Surrogate-model predictions

* Pm-3m HfRu(110) on Pnma Ir2Si(100): ML-estimated r²SCAN+rVV10 work of separation W_sep 4.61 J m-2
* tetragonal Hf₅Te₄(110)/TaN(101̄0) [P6̄m2]: ML-estimated r²SCAN+rVV10 work of separation W_sep 1.55 J m-2